Estimated by a model fitted to DFT

estimated r²SCAN+rVV10 predicts that Th(111) grown on Hf₂N₂S(0001) (remark: this method failed a lab check: work of separation) has a work per unit area to separate the interface into two free surfaces of 2.73 J m⁻².
estimated r²SCAN+rVV10 gives Ru₂Si(010) grown on PbSe(100) (remark: this method failed a lab check: work of separation) a work per unit area to separate the interface into two free surfaces of 1.64 J m⁻².
estimated r²SCAN+rVV10 gives CoAl(110) grown on PdGa(111) a work per unit area to separate the interface into two free surfaces of 3.16 J m⁻².
estimated r²SCAN+rVV10 gives YSi(111) grown on Ca₃GeO(121) (remark: this method failed a lab check: work of separation) a work per unit area to separate the interface into two free surfaces of 1.15 J m⁻².
estimated r²SCAN+rVV10 gives Im-3m Ta(100) on I4/mmm TiAl3(112) a work per unit area to separate the interface into two free surfaces of 3.48 J m⁻².
estimated r²SCAN+rVV10 predicts that Ti₃O(0001) grown on PbSe(111) (remark: this method failed a lab check: work of separation) has a work per unit area to separate the interface into two free surfaces of 2.8 J m⁻².
estimated r²SCAN+rVV10 predicts that TaTe₂(201̄) grown on Fe₄N(100) has a work per unit area to separate the interface into two free surfaces of 1.68 J m⁻².
estimated r²SCAN+rVV10 gives NbAs(001) grown on MgSb₂O₆(001) (remark: this method failed a lab check: work of separation) a work per unit area to separate the interface into two free surfaces of 5.42 J m⁻².
estimated r²SCAN+rVV10 predicts that Ac(111) grown on TiTe₂(0001) has a work per unit area to separate the interface into two free surfaces of 1.59 J m⁻².
estimated r²SCAN+rVV10 gives Pt(110) grown on RbDyS₂(0001) (remark: this method failed a lab check: work of separation) a work per unit area to separate the interface into two free surfaces of 0.63 J m⁻².
estimated r²SCAN+rVV10 gives SrPd₅(0001) grown on HoMg(110) a work per unit area to separate the interface into two free surfaces of 4.06 J m⁻².
estimated r²SCAN+rVV10 predicts that BaZrO₃(100) grown on SnF₄(001) has a work per unit area to separate the interface into two free surfaces of 0.58 J m⁻².
estimated r²SCAN+rVV10 gives Fm-3m MgO(100) on R-3m RbHoSe2(0001) a work per unit area to separate the interface into two free surfaces of 0.17 J m⁻².
estimated r²SCAN+rVV10 gives Y(0001) on YPO4(100) (zircon structure) (remark: this method failed a lab check: a work of adhesion's change between two substrates) a reversible work per unit area to separate the interface into two free surfaces of 1.32 J m⁻².
estimated r²SCAN+rVV10 gives BaNbO₃(100) grown on Co₂B(101) a work per unit area to separate the interface into two free surfaces of 3.03 J m⁻².
estimated r²SCAN+rVV10 predicts that TiB(001) grown on ZnTe(100) (remark: this method failed a lab check: work of separation) has a work per unit area to separate the interface into two free surfaces of 2.12 J m⁻².
estimated r²SCAN+rVV10 gives TiSi₂(111) (Fddd) grown on Hf₂Te(001) a work per unit area to separate the interface into two free surfaces of 1.41 J m⁻².
estimated r²SCAN+rVV10 predicts that Pm-3m SrMg(111) on Cmce Ga(001) has a work per unit area to separate the interface into two free surfaces of 1.79 J m⁻².
estimated r²SCAN+rVV10 gives R-3m SrZrN2(10-14) on Cmcm CaSO4(010) a work per unit area to separate the interface into two free surfaces of 0.64 J m⁻².
estimated r²SCAN+rVV10 predicts that Rh₂P(110) grown on CoAsS(010) (remark: this method failed a lab check: work of separation) has a work per unit area to separate the interface into two free surfaces of 1.75 J m⁻².
estimated r²SCAN+rVV10 gives LiTl(100) grown on ZnSiN₂(100) (remark: this method failed a lab check: work of separation) a work per unit area to separate the interface into two free surfaces of 1.8 J m⁻².
estimated r²SCAN+rVV10 predicts that MoC(101̄0) grown on LiCoO₂(0001) (remark: this method failed a lab check: work of separation) has a work per unit area to separate the interface into two free surfaces of 1.08 J m⁻².
estimated r²SCAN+rVV10 gives RuO₂(100) grown on MgO(100) (remark: this method failed a lab check: work of separation) a work per unit area to separate the interface into two free surfaces of 0.9 J m⁻².
estimated r²SCAN+rVV10 predicts that I-42d CuBSe2(101) on R-3m BaSiF6(11-20) has a work per unit area to separate the interface into two free surfaces of 0.32 J m⁻².
estimated r²SCAN+rVV10 predicts that Nb₂AlC(0001) grown on Cu₂HgGeS₄(001) (remark: this method failed a lab check: work of separation) has a work per unit area to separate the interface into two free surfaces of 3.6 J m⁻².
estimated r²SCAN+rVV10 gives P4/mbm Nb3B2(100) on P6/mmm AlB2(0001) a work per unit area to separate the interface into two free surfaces of 4.56 J m⁻².
estimated r²SCAN+rVV10 gives TaO₂(100) grown on WC(101̄0) a work per unit area to separate the interface into two free surfaces of 2.14 J m⁻².
estimated r²SCAN+rVV10 gives Mo(111) grown on IrO₂(110) a work per unit area to separate the interface into two free surfaces of 3.75 J m⁻².
estimated r²SCAN+rVV10 gives ThNi₂(101̄1) grown on NbRh₃(100) a work per unit area to separate the interface into two free surfaces of 4.15 J m⁻².
estimated r²SCAN+rVV10 gives Tm(101̄1) grown on KNdS₂(0001) (remark: this method failed a lab check: work of separation) a work per unit area to separate the interface into two free surfaces of 0.4 J m⁻².
estimated r²SCAN+rVV10 predicts that In₄Se₃(010) grown on SnF₄(001) has a work per unit area to separate the interface into two free surfaces of 0.25 J m⁻².
estimated r²SCAN+rVV10 predicts that FeAl₆(001) grown on t-HfO₂(101) (remark: this method failed a lab check: work of separation) has a work per unit area to separate the interface into two free surfaces of 1.54 J m⁻².